Learned estimates of DFT results for possibly hypothetical materials:

With ML-r2SCAN with HSE06 band edges, we obtain for a film of Lu on diamond(110) (remark: this method failed a lab check) an n-SBH of 4.3 eV.

Calculations on a film of Pc Ag2ZnSiS4(010) on I4/mmm Bi2O2Se(103), fit 3 with ML-r2SCAN+rVV10 with HSE06 band edges yield a valence-band edge of Ag2ZnSiS4 above that of Bi2O2Se of -0.1 eV.

With ML-r2SCAN+rVV10, we obtain for glassy silicon magnesium calcium boron oxynitride (Si0.47Mg0.25Ca0.18B0.1O0.96N0.373) (remark: a learned potential made the glass) a per-atom formation energy of -2.5 eV per atom.

With ML-DFT-r2SCAN, we obtain for hexagonal In7Mg2MnSn2 in P-6m2 an estimated electronic band gap of 0.0 eV.

Calculations on a film of RhGe on GaAs(110) with ML-DFT-r2SCAN yield a specific interface energy γ_i of 1.0 J/m².

With an ML model of a learned potential, we obtain for amorphous As30Te70 a mass density of 5.6 g/cm³.

Calculations on the (100) surface of PaVO5 in Pnma with ML-DFT-r2SCAN yield a valence band maximum below the vacuum level of 8.2 eV.

With ML-DFT-r2SCAN, we obtain for amorphous SiO2/HfO2 with a mixed-oxide dipole layer (75% Ce, 25% Nb) (remark: a learned potential made the glass; this method failed a lab check; the HfO2 is largely crystalline) a change in threshold voltage of -0.47 V.